compound; symmetry; theory; remark; top zone-centre optical mode [1/cm]
ordered Bi2Se0.75S2.25; P-1, No. 2; ML-HSE06+D3; without LO-TO splitting; 295
CaNiS2O8; C2/m, No. 12; ML-r2SCAN+U; without LO-TO splitting; 1256
Co6GaMg2Se11; P21/c, No. 14; ML-r2SCAN+U; without LO-TO splitting; 305
NiAuSe4; C2/m; ML-r2SCAN; without LO-TO splitting; 246
AlLaSe3; P3, No. 143; ML-r2SCAN; without LO-TO splitting; 391
Fe3NbTa2Zr2Th4O24; P3m1, No. 156; ML-r2SCAN; without LO-TO splitting; 816
Na2Al2H10OsPd; C2/c, No. 15; ML-r2SCAN; without LO-TO splitting; 2371
BaCo2V4O14; P-1, No. 2; ML-r2SCAN+U; without LO-TO splitting; 997
LaGa3O6; Pnma; ML-r2SCANh; without LO-TO splitting; 761
YBaS2F; P4/mmm, No. 123; ML-r2SCAN+rVV10; without LO-TO splitting; 454
rubidium bromide (RbBr); Fm-3m, No. 225; ML-r2SCAN+rVV10; without LO-TO splitting; 105
In3LiS5; C2/m, No. 12; ML-r2SCAN+rVV10; without LO-TO splitting; 394
C12H13CuNO3; P-1, No. 2; ML-r2SCAN; without LO-TO splitting; 3278
Hg2Zn2Ba5TeS8; C2/m, No. 12; ML-r2SCAN+rVV10; without LO-TO splitting; 359
CoIn2S4; I-4; ML-r2SCAN; without LO-TO splitting; 328
SnSmS3; P-31m, No. 162; ML-r2SCAN+rVV10; without LO-TO splitting; 340